Calculated results with some random noise added

monoclinic ZrO2, aluminum at a zirconium site paired with calcium substituting for zirconium / approximate HSE06 (remark: the host may rearrange around Al_Zr–Ca_Zr(+1); a lower state of Al_Zr–Ca_Zr(+1) may be missing; the host may rearrange around Al_Zr–Ca_Zr(0)) / ε(+1/0) above the valence band maximum: 0.98 eV
monoclinic HfO2, interstitial Li in the first coordination shell of Y on the Hf sublattice / approximate HSE06 / thermodynamic charge transition level (+1/0) from the valence band: 0.26 eV